| crystal | method | remark | electron barrier from the first layer into the second [eV] |
|---|---|---|---|
| In0.3125Al0.6875As0.3125P0.6875–Zn0.25Cd0.75S0.8125Se0.1875 heterointerface on a (001) InAs0.4375Sb0.5625 substrate | ML-HSE06 with spin–orbit coupling | this method failed a lab check | -0.30 |
| In0.875Ga0.125P/InAs0.9375Sb0.0625 on GaSb(001) | ML-HSE06 with spin–orbit coupling | this method failed a lab check | -0.45 |